Compound	Method	Density [g cm⁻³]
glassy silicon aluminum oxynitride (Si0.6Al0.4O1.543N0.171)	an ML model of a learned potential	2.52
glassy Ge0.47S0.2Te0.19Si0.11Ga0.03	an ML model of a learned potential	4.24
amorphous As27Ge6Se59S8	an ML model of a learned potential	4.01
amorphous Al98Mg2 oxynitride with 15% N	an ML model of a learned potential	2.96